All results below come from a machine-learned surrogate that estimates what the named method would give; none is a calculation or measurement. Some random noise has been added.

Estimated relaxed work of separation (cost per unit area of detaching the film, with the impurity on the more favourable face) for Au(001) deposited over Mg at an areal density of 6.5 nm^-2 on NiGe(011) (MnP structure) (remark: not checked against measurements) (estimated r2SCAN): about 1.53 J/m².
The estimated r2SCAN bulk-to-interface transfer energy (dopant energy at the best interface site minus that in the semiconductor) for a single Ru interstitial at the interface of LaGa2 on Ge(001) (remark: an idealized interface) is -3.0 eV.
The estimated r2SCAN value of the relaxed adhesion energy (work per area to split the interface, minimized over which surface keeps the impurity) for the Pt(111)/lithium metasilicate-type Li2SiO3(100) interface after the addition of 10.1 atoms of S per square nanometre (remark: not checked against measurements) is about 0.23 J/m².
The estimated r2SCAN+rVV10 data give the film-substrate work of separation (including relaxation, with the impurity remaining on the surface where it is more stable) for V-ended aluminium diboride-type VB2(0001) covered first with 13.0 atoms of Ti per square nanometre and then with In(101) (remark: this method has passed no lab check, and failed one on pairs that react) as about 2.6 J/m2.
Estimated pair binding energy for the 1NN complex of Si on a host lattice site with the Pd_i defect in Ge (remark: all defects neutral) (estimated HSE06): about 0.6 eV.
At the estimated r2SCAN level, the dopant segregation energy (positive if the dopant prefers the semiconductor interior to every interface site) for the Ir2Si/Si(110) heterointerface hosting a single Te atom replacing Si (remark: an idealized interface) is -2.4 eV.
Q: What is the estimated HSE06 defect-pair binding energy for the nearest-neighbour configuration of one As atom in place of a host Ge atom and the Co_Si substitutional defect in SiGe (remark: all defects neutral)? A: 1.8 eV.
The estimated r2SCAN value of the segregation energy per dopant atom for a single In atom replacing Si at the junction of VSi2 (CrSi2 type) and SiGe(001) (remark: an idealized interface) is -0.7 eV.
Estimated r2SCAN puts the work of separation (relaxed, with the impurity staying on whichever surface gives the lower energy) for the Ni(001)/MgGa2O4(001) (spinel structure) boundary decorated with Zr at 0.72 monolayer coverage (remark: not checked against measurements) at 1.7 J/m2.
If you need the pair binding strength (energy by which the neutral pair lies below its separate neutral constituents) for the S interstitial and Sb on the Hf sublattice on neighbouring sites in Hf0.5Zr0.5O2 in hafnia's polar orthorhombic form, with Hf and Zr in alternate (001) planes, estimated HSE06 gives about 3.55 eV.
Entry for an extra Mo atom between lattice sites at the junction of Hf5Ga3 and Si(001) (remark: an idealized interface): estimated r2SCAN interface segregation energy (lowest-energy interface site minus semiconductor bulk site) = -3.2 eV.
For the solute segregation energy (energy with the dopant at its preferred interface site less that with it in the semiconductor) of the Zn interstitial at the Ge(001) face beneath a layer of amorphous SiO2 (remark: an idealized interface; a learned potential made the glass), estimated r2SCAN yields -2.35 eV.
Q: What is the estimated r2SCAN segregation energy (best interface site versus semiconductor bulk, negative values favour pile-up) for an interstitial N atom at an interface site in the Cd (hcp)/Si(110) stack (remark: an idealized interface)? A: about -1.36 eV.
Method: estimated r2SCAN+rVV10; property: separation energy per unit area (after relaxation, impurity kept on the side that minimizes the energy); structure: the Rh(111)/lithium niobate-type LiTaO3(10-10) boundary decorated with a sheet density of 9.9e14 P atoms per cm² (remark: this method failed a lab check: a work of adhesion's change between two substrates); value: 0.7 J/m².
[estimated HSE06] The defect-pair binding energy for GaP with a vacant Ga site sitting right next to Ta on the Ga sublattice (remark: all defects neutral) is about 2.3 eV.
Estimated HSE06 | rutile SnO2 with the Mg-on-Sn substitution sitting right next to the Hf_Sn substitutional defect | pairing energy (isolated neutral defects minus neutral pair, positive if bound) | about 0.4 eV
